Rough figures, taken from calculations and perturbed at random

TiO2 (I41/amd), La interstitial with charge +3, anatase / approximate r2SCAN / activation energy for migration (within the (0 0 1) plane): 2.01 eV
ZnSe, mobile interstitial W [+3], zinc-blende, unpaired electrons: 3 / approximate HSE06 / long-range migration barrier (in all three dimensions): 1.34 eV
bcc W, Au_W–V_W complex / approximate r2SCAN / migration barrier (in all three dimensions): 2.01 eV
GaN (P63mc), interstitial In with charge +1, wurtzite / approximate r2SCAN (remark: In r2SCAN a form with the displaced host atom further from the guest, or the host further rearranged, lies up to 0.2 eV below the lowest compact form) / migration barrier (within the (0 0 1) plane): 1.38 eV
Ni, Mo on Ni moving with a neighbouring V_Ni, fcc / approximate r2SCAN / activation energy for migration (in all three dimensions): 1.33 eV
tetragonal SrTiO3, Mo_int^+6 / approximate HSE06 (remark: In r2SCAN a form with the displaced host atom further from the guest, or the host further rearranged, lies up to 0.1 eV below the lowest compact form) / hopping barrier for long-range diffusion (in all three dimensions): 3.14 eV
rhombohedral YOF, 0 state of Pt(i) / approximate r2SCAN / energy barrier for diffusion (excluding formation) (within the (0 0 1) plane): 1.53 eV
HfO2, interstitial As with charge -1, polar orthorhombic / approximate r2SCAN / kinetic barrier to long-range diffusion (along [1 0 0]): 1.07 eV
ZrSiO4 (I41/amd), Ge migration by the interstitial mechanism, zircon-type, charge 0 / approximate r2SCAN / migration barrier (along [0 0 1]): 0.18 eV
ZnO, Al_i in charge state +3, wurtzite / approximate r2SCAN (remark: In r2SCAN a form with the displaced host atom further from the guest, or the host further rearranged, lies up to 0.3 eV below the lowest compact form) / migration barrier (within the (0 0 1) plane): 1.47 eV
ZrO2, Ga on interstitial sites in the +1 charge state, monoclinic / approximate r2SCAN / energy barrier for diffusion (excluding formation) (along [1 0 1]): 2.7 eV
AlN, O atom at an interstitial site [0], wurtzite / approximate r2SCAN / diffusion barrier (in all three dimensions): 1.56 eV